# Learned estimates of DFT results for real and hypothetical materials (not calculations)

Task: estimate the ML-r²SCAN result for MnAu₂Cu (space group Fm3̄m, no. 225).
Answer: Debye temperature 181 K

Q: What does ML-r²SCAN give for Zn₆Ni₃Te₃Pd₂SO₂₃ (space group C2/m, no. 12)?
A: The Debye temperature is 432 K.

Task: estimate the ML-r²SCAN result for Cu₁₆Ag₃PdPt₂₀ (space group P4/mmm, no. 123).
Answer: Debye temperature 271 K

Task: estimate the ML-r²SCAN result for Pu₂O₂Se (space group P3̄m1, no. 164).
Answer: Debye temperature 273 K

Task: estimate the ML-r²SCAN result for V₃Nb (space group Cmcm, no. 63).
Answer: Debye temperature 339 K

Task: estimate the ML-r²SCAN result for La₆In₂CN (space group Fm3̄m, no. 225).
Answer: Debye temperature 280 K

Task: estimate the ML-r2SCAN+U+rVV10 result for K₄MnBr₆ (space group P1, no. 1).
Answer: Debye temperature 171 K

Task: estimate the ML-r²SCAN result for La2Pd3PtGa4 (space group P-4m2).
Answer: Debye temperature 167 K

Q: What does ML-r²SCAN give for Sc₂Si₃Sn₃Pt₂O₁₉ (space group Cmcm, no. 63)?
A: The Debye temperature is 616 K.

Task: estimate the ML-r²SCAN result for CuHf₄S₈ (space group F4̄3m, no. 216).
Answer: Debye temperature 286 K

Task: estimate the ML-r²SCAN result for Mn₄Ni₄O₇ (space group I4̄m2, no. 119).
Answer: Debye temperature 504 K

Task: estimate the ML-r²SCAN result for Y₄MgPd₅ (space group P4/mmm, no. 123).
Answer: Debye temperature 258 K

Task: estimate the ML-r²SCAN result for Sc₃Nb₃Fe₃Ru₆Pt₃Rh₂ (space group Amm2, no. 38).
Answer: Debye temperature 398 K

Task: estimate the ML-r²SCAN result for Li₆Zn₅Al (space group Cmmm, no. 65).
Answer: Debye temperature 405 K

Q: What does ML-r²SCAN give for Li₂Zr₄Be₆Bi₃B₃C₃ (space group P3m1, no. 156)?
A: The Debye temperature is 465 K.

Task: estimate the ML-r²SCAN result for CaYLa₁₇ (space group R3m, no. 160).
Answer: Debye temperature 154 K

Q: What does ML-r²SCAN give for Sc₃Ag₄Zn₄ (space group Immm, no. 71)?
A: The Debye temperature is 262 K.

Task: estimate the ML-r²SCAN result for Na₆PS₅I (space group R3̄m, no. 166).
Answer: Debye temperature 263 K

Q: What does ML-r2SCAN+U give for AsMnO₃ (space group C2/c, no. 15)?
A: The Debye temperature is 423 K.

Q: What does ML-r²SCAN give for Hf2Ag (space group I4/mcm)?
A: The Debye temperature is 194 K.

Q: What does ML-r²SCAN give for SbIrPdAl2 (space group I-4m2)?
A: The Debye temperature is 288 K.

Task: estimate the ML-r²SCAN result for Sr₂YSe₃ (space group Immm, no. 71).
Answer: Debye temperature 295 K

Q: What does ML-r²SCAN give for Zr₆In₉Cu (space group I4̄m2, no. 119)?
A: The Debye temperature is 300 K.

Q: What does ML-r²SCAN give for LaGdOS₂ (space group Pbcm, no. 57)?
A: The Debye temperature is 306 K.

Task: estimate the ML-r²SCAN result for La₃PrNi₁₂B₄Rh₄ (space group C2/m, no. 12).
Answer: Debye temperature 376 K

Task: estimate the ML-r2SCAN+rVV10 result for Ba₆IrO₂ (space group C2/c, no. 15).
Answer: Debye temperature 112 K

Q: What does ML-r²SCAN give for Sc6Mn16Si7 (space group Fm-3m)?
A: The Debye temperature is 498 K.

Q: What does ML-r2SCAN+rVV10 give for Y₅AlTe₄ (space group P6̄, no. 174)?
A: The Debye temperature is 267 K.

Q: What does ML-r2SCAN+rVV10 give for Nb3MoSe8 (space group R3m)?
A: The Debye temperature is 249 K.

Task: estimate the ML-r²SCAN result for MgNiRuSb (space group F-43m).
Answer: Debye temperature 318 K

Task: estimate the ML-r²SCAN result for CaSiTiS₃ (space group Immm, no. 71).
Answer: Debye temperature 449 K

Task: estimate the ML-r²SCAN result for Sr3Rh4O12 (space group P4/mmm).
Answer: Debye temperature 504 K